A fitted model's guesses for known or invented materials (not simulated directly).

Compound & Space group & System & Functional & Result \\
\hline
Sr$_{6}$AlInSb$_{6}$ & C2, No. 5 & temperature: 300 K & ML-r2SCAN+rVV10 & isotopically pure lattice thermal conductivity 0.9 W m⁻¹ K⁻¹ \\
La$_{2}$SnS$_{5}$ & Pbam, No. 55 & - & ML-r²SCAN & κ$_{L}$ (avg., isotopically pure, 300 K, r2SCAN-BTE) 2.3 W m⁻¹ K⁻¹ \\
EuGaTeO6 & P21 & at 300 K & ML-r2SCAN+U & isotopically pure lattice thermal conductivity 7 W m⁻¹ K⁻¹ \\
PtCd$_{2}$S$_{3}$ & Cc, No. 9 & - & ML-r2SCAN+rVV10 & κ$_{L}$ (avg., isotopically pure, 300 K, r2SCAN-BTE) 2.8 W m⁻¹ K⁻¹ \\
AgScS$_{2}$ & Fd-3m, No. 227 & temperature: 300 & ML-r2SCAN+rVV10 & κ$_{L}$ (avg., isotopically pure, 300 K, r2SCAN-BTE) 1.3 W m⁻¹ K⁻¹ \\
CaTi2O4 & I4122 & at 300 K & ML-r²SCAN & isotopically pure lattice thermal conductivity 9 W m⁻¹ K⁻¹ \\
AgZn2CoSe4 & Cm & - & ML-r2SCAN+rVV10 & κ$_{L}$ (avg., isotopically pure, 300 K, r2SCAN-BTE) 1.8 W m⁻¹ K⁻¹ \\
AgCuAl$_{2}$Se$_{4}$ & I-42m, No. 121 & - & ML-r2SCAN+rVV10 & κ$_{L}$ (avg., isotopically pure, 300 K, r2SCAN-BTE) 2.3 W m⁻¹ K⁻¹ \\